Estimates from a network trained on simulations for known or invented materials (not simulated directly):

Fe2AsPO8 (space group Pca2_1) | ML-r2SCAN+U and HSE06 | static dielectric constant ε_0: 8.9
Fr2O (space group P-3m1), (01-12) surface | ML-r2SCAN+rVV10 | surface energy σ: 0.19 J/m^2
LiAlGeS4 (space group I-4) | ML-r2SCAN+rVV10 | heat of formation: -1.00 eV atom⁻¹
K2TaAsO6 (space group Fm-3m), (331) surface | an ML model of the study of adsorption in HSE06+D4 (starting from r2SCAN's structures) | CO adsorption energy (HSE06+D4): -0.64 eV
LaAl0.5Sc0.5O3/CaSnO3 interface on GdScO3(001) | an ML model of a dielectric-dependent hybrid + spin-orbit coupling (remark: this method failed a lab check) | conduction-band edge of the second layer above that of the first layer: -2.24 eV
ordered CdSe0.75S0.25 (space group Pmn2_1), fluorine on the selenium site, growth conditions most conducive to defect formation | ML-r2SCAN+rVV10 with HSE06 band edges (remark: further charges may be stable) | ΔH_f (E_F = E_VBM + E_g/2): 0.67 eV
I4/mcm Zr2Si(211) on Fm-3m K2SnCl6(110), fit 2 | ML-r2SCAN+rVV10 (remark: this method failed a lab check) | W_sep: 1.67 J/m^2
BaSb (space group P-62m) | ML-r2SCAN+rVV10 (remark: without LO-TO splitting) | highest-frequency Γ mode without LO–TO splitting: 165 cm⁻¹